Learned estimates of DFT results (not calculations)

Task: estimate the ML-r2SCANh result for KAgMgSiS4 (No. 7).
Answer: formation enthalpy -1.1 eV atom⁻¹

Q: What does ML-r2SCAN+rVV10 give for Fm-3m Au(111) on Pm-3m TmAu(110) (remark: this method failed a lab check)?
A: The interface separation energy is 2.9 J/m^2.

Task: estimate the ML-r2SCAN result for YPt5In2 (No. 71).
Answer: formation enthalpy -0.7 eV atom⁻¹

Q: What does ML-r2SCAN give for Sc3W2Fe8Rh2 (No. 82)?
A: The bulk modulus B0 is 158 GPa.

Q: What does ML-r2SCAN give for CaZnAsH (No. 156)?
A: The electron band mass is 0.4 m_e.

Q: What does ML-r2SCAN+rVV10 give for ThSi5C2 (R3m)?
A: The estimated bandgap energy is 0.0 eV.

Task: estimate the ML-r2SCAN+U and HSE06 result for Np2Fe5Cu3P3O23 (No. 62).
Answer: ε(0) 13

Q: What does ML-r2SCAN with hybrid band edges give for the a-Hf0.9Sc0.1O1.95/Ge heterojunction (remark: a learned potential made the glass; this method failed a lab check)?
A: The conduction-edge offset (Hf0.9Sc0.1O1.95 relative to Ge) is 2.7 eV.